Task: estimate the ML-r2SCAN result for the Ba–Fe antisite pair in monoclinic Ba6 Fe6 Nb2 O5 Se15 (space group P2) (charge: 0).
Answer: defect formation energy E$_{form}$ of a closely spaced antisite pair 3.2 eV

Q: What does ML-DD-RSH-CAM give for a Ba dopant on a K site ($\mathrm{Ba_{K}}$) in monoclinic As2 In1 K3 (space group C2/c) (remark: further charges may be stable)?
A: The (+1/0) CTL above the VBM is 1.4 eV.

Q: What does ML-r²SCAN+rVV10 with HSE06 band edges give for β-Mg$_{2}$V$_{2}$O$_{7}$(001) with a tetragonal Ba$_{2}$OTe(001) overlayer?
A: The valence band step from Mg$_{2}$V$_{2}$O$_{7}$ to Ba$_{2}$OTe is 3.2 eV.

Task: estimate the ML-HSE06 result for the (010) surface of YAsO3 (space group P21/m) (from the bulk band edges).
Answer: E$_{vac}$ − E$_{VBM}$ 6.4 eV

Task: estimate the ML-r2SCAN result for the (11-23) surface of Mg2Ti5N4 (space group P-3m1).
Answer: WF 3.4 eV

Task: estimate the ML-r2SCAN result for monoclinic S2 Sb1 Tl1 (space group C2/m).
Answer: bulk modulus K 21 GPa

Task: estimate the ML-r²SCAN+rVV10 with HSE06 band edges result for hexagonal CdSe(10$\bar{1}$0) with a rock-salt CdO(100) overlayer.
Answer: valence band step from CdSe to CdO -0.5 eV

Task: estimate the ML-RPBE result for a (0 1 0)-oriented surface of monoclinic Cu1 Ge2 In1 S4 (space group Cm).
Answer: hydrogen adsorption energy calculated with the RPBE functional 0.2 eV

Task: estimate the ML-r2SCAN result for a (0 0 1)-oriented surface of monoclinic Ca3 Mg7 Zn4 (space group C2/m).
Answer: surface formation energy 0.8 J/m^2

Q: What does an ML model of a dielectric-dependent hybrid with spin–orbit coupling give for the interface of β-Al$_{0.25}$In$_{0.25}$Ga$_{1.5}$O$_{3}$ with β-(Al$_{x}$Ga$_{1-x}$)$_{2}$O$_{3}$ (x = 0.625) (substrate: β-Ga$_{2}$O$_{3}$(010)) (remark: this method failed a lab check)?
A: The conduction band step from β-Al$_{0.25}$In$_{0.25}$Ga$_{1.5}$O$_{3}$ to β-Al$_{1.25}$Ga$_{0.75}$O$_{3}$ is 1.3 eV.

Task: estimate the ML-r²SCAN and HSE06 result for monoclinic Hf1 N5 O4 P1 Zn7 (space group Cc).
Answer: ε$_{∞}$ 4.4

Task: estimate the ML-r²SCAN+U and HSE06 result for monoclinic Ba6 Co1 S8 (space group C2/c).
Answer: static dielectric constant 14

Task: estimate the ML-r2SCAN result for orthorhombic Au4 In1 S1 Te1 Zr1 (space group Cmcm).
Answer: predicted electronic band gap 0.0 eV

Task: estimate the ML-r²SCAN+rVV10 result for rhombohedral MgPdF$_{6}$(0001) on a hexagonal Cd(0001) substrate (remark: this method failed a lab check).
Answer: interfacial work of separation 2.7 J/m^2

Task: estimate the ML-r2SCAN result for rhombohedral B6 Ca1 Hf1 Mg6 O18 (space group R$\bar{3}$).
Answer: bulk modulus K 123 GPa

Task: estimate the ML-r²SCAN with HSE06 band edges result for a Ni dopant on a Mg site ($\mathrm{Ni_{Mg}}$) in tetragonal Ag1 Ga1 Mg2 S4 (space group I$\bar{4}$2m) (growth conditions giving the lowest defect formation energy) (remark: further charges may be stable).
Answer: ΔH$_{f}$ (E$_{F}$ = E$_{VBM}$ + E$_{g}$/2) 0.4 eV